# Surrogate-model predictions

At the ML-r2SCAN+rVV10 level, P4_2/mnm IrO2(110) on top of P6/mmm NbB2(10-11), fit 2 shows a contact potential difference Φ(IrO2) − Φ(NbB2) of 1.53 eV.

At the ML-r2SCAN+rVV10 level, P6_3/mmc Mo2GaC(0001) on top of R-3m PtCoO2(0001), fit 4 shows a contact potential difference Φ(Mo2GaC) − Φ(PtCoO2) of -0.57 eV.

At the ML-r2SCAN+rVV10 level, Pm-3m NdCd(110) on top of P6_3/mmc MnBi(10-10) shows a contact potential difference Φ(NdCd) − Φ(MnBi) of -0.97 eV.

At the ML-r2SCAN+rVV10 level, Fm-3m HfN(100) on top of I4_1md NbP(101), fit 4 shows a contact potential difference Φ(HfN) − Φ(NbP) of -2.60 eV.

According to ML-r2SCAN+rVV10, Im-3m W(110) on top of Cmcm ZrSi(111) has a contact potential difference Φ(W) − Φ(ZrSi) of 0.71 eV.

According to ML-r2SCAN+rVV10, Fm-3m Pd(111) on Pm-3n V3Sb(111) has a contact potential difference Φ(Pd) − Φ(V3Sb) of 1.39 eV.

According to ML-r2SCAN+rVV10, Fd-3m PrPt2(111) on top of Pm-3m LaCd(111) has a contact potential difference Φ(PrPt2) − Φ(LaCd) of 1.03 eV.

According to ML-r2SCAN+rVV10, Im-3m Li(100) on Cmcm TaB(010) has a contact potential difference Φ(Li) − Φ(TaB) of -1.46 eV.